Estimates for ideal, clean interfaces

Q: What does ML-r2SCAN+rVV10 give for P63/mmc cadmium(10-10) covered by Pnma trinickel boride (010)?
A: The work of separation W_sep is 3.05 J/m2.

Q: What does ML-r2SCAN+rVV10 give for I4/mmm Ba2HfS4(001) covered by Fd-3m LaNi2(100) (remark: this method failed a lab check: work of separation)?
A: The work of separation W_sep is 1.35 J/m2.

Q: What does ML-r2SCAN+rVV10 give for P-6m2 molybdenum monocarbide (10-10) covered by I4/mmm VNi3(112)?
A: The work of separation W_sep is 5.46 J/m2.

Task: estimate the ML-r2SCAN+rVV10 result for Im-3m tungsten(110) covered by I4/mcm Pt3Ge(211).
Answer: work of separation W_sep 4.85 J/m2

Q: What does ML-r2SCAN+rVV10 give for P21/m Ta2Se3(10-1) covered by P4132 Nb3Al2C(100)?
A: The work of separation W_sep is 1.44 J/m2.

Task: estimate the ML-r2SCAN+rVV10 result for R-3 YI3(0001) on Fm-3m BaO(100).
Answer: work of separation W_sep 0.21 J/m2

Q: What does ML-r2SCAN+rVV10 give for F-43m ScPtSb(110) covered by P4/nmm barium hydride iodide (001)?
A: The work of separation W_sep is 0.33 J/m2.

Q: What does ML-r2SCAN+rVV10 give for Fd-3m germanium(110) covered by P63/mcm Zr5Si3(10-10) (remark: this method failed a lab check: work of separation)?
A: The work of separation W_sep is 3.18 J/m2.